Q: What does ML-r2SCAN meta-GGA give for the (010) surface of BaMg2As2 in Pnma?
A: The surface formation energy is 0.8 J m-2.